Approximate values from a learned model for real and hypothetical materials:

According to ML-r2SCAN with HSE06 band edges, Y on CdZnTe2(110) (remark: this method failed a lab check) has an n-type barrier height of 0.1 eV. At the ML-r2SCAN with HSE06 band edges level, 6H-SiC (000$\bar{1}$) with a NiZn overlayer (remark: this method failed a lab check) shows an n-type barrier height of 1.0 eV. At the ML-r2SCAN with HSE06 band edges level, BAs (001) with a Cu overlayer (remark: this method failed a lab check) shows an n-type barrier height of 1.3 eV. According to ML-r2SCAN with HSE06 band edges, AlN (0001) with a Ti$_{4}$P$_{3}$ overlayer (remark: this method failed a lab check) has an n-type barrier height of 2.3 eV. At the ML-r2SCAN with HSE06 band edges level, ZnSe (001) with a TaV$_{2}$ overlayer (remark: this method failed a lab check) shows an n-type barrier height of 1.3 eV. According to ML-r2SCAN with HSE06 band edges, CdZnTe$_{2}$ (001) with a Nb$_{3}$Te overlayer (remark: this method failed a lab check) has an n-type barrier height of 0.8 eV. At the ML-r2SCAN with HSE06 band edges level, YB12 on ZnO(0001) (remark: this method failed a lab check) shows an n-type barrier height of -0.7 eV. According to ML-r2SCAN with HSE06 band edges, β-Ga$_{2}$O$_{3}$ (001) with a HfC overlayer (remark: this method failed a lab check) has an n-type barrier height of -0.1 eV. At the ML-r2SCAN with HSE06 band edges level, VIr3 on c-BN(001) (remark: this method failed a lab check) shows an n-type barrier height of 3.6 eV. At the ML-r2SCAN with HSE06 band edges level, AlN (0001) with a PdGa overlayer (remark: this method failed a lab check) shows an n-type barrier height of 2.7 eV. According to ML-r2SCAN with HSE06 band edges, TiCu on InAs(110) (remark: this method failed a lab check) has an n-type barrier height of -0.5 eV. At the ML-r2SCAN with HSE06 band edges level, TaAl3 on 6H-SiC(000-1) (remark: this method failed a lab check) shows an n-type barrier height of 2.0 eV.